junction between GaSb and Al0.25In0.75As on a (001) InP substrate
functional: ML-HSE06 with spin–orbit coupling
remark: this method failed a lab check
conduction-band edge of In0.75Al0.25As above that of GaSb: -0.70 eV

Ba2GaAl7 (space group P-4m2)
functional: ML-r2SCAN meta-GGA
predicted band gap E_g: 0.00 eV

amorphous Si53B31Al16 oxide
functional: ML-r2SCAN meta-GGA
remark: a learned potential made the glass
static relative permittivity: 4.03

amorphous Ti48Sr21Zr16Si15 oxide
functional: ML-r2SCAN+rVV10
remark: a learned potential made the glass
elastic modulus: 92 GPa

Ca2RhHfTaO8 (space group C2)
functional: ML-HSE06 hybrid DFT
predicted band gap E_g: 3.78 eV

La2Zn3Ga5 (space group P-4m2), (103) surface
functional: ML-r2SCAN meta-GGA
γ_surf: 0.99 J m-2

neodymium manganese aluminum nitride (Nd3MnAl3N6) (space group #6)
functional: ML-GGA-PBEsol
ΔE_f: -1.22 eV/atom

Cl in an hcp Co matrix (T = 750 K)
functional: ML-r2SCAN meta-GGA
intergranular segregation free energy: -1.10 eV

Sn3O4 (space group Cmmm), (041) surface
functional: ML-r2SCAN meta-GGA
γ_surf: 0.31 J m-2

Tl4In3As3Pb3O18 (space group #44)
functional: ML-HSE06 hybrid DFT
predicted band gap E_g: 3.23 eV

Zn3SSe2 (space group #9), neutral zinc monovacancy, Zn-rich
functional: ML-r2SCAN+rVV10
formation enthalpy: 3.90 eV

Ag2SrGeS4 (space group I-4), (110) surface
functional: ML-RPBE
energy of hydrogen adsorption with the revised Perdew–Burke–Ernzerhof (RPBE) functional: 0.73 eV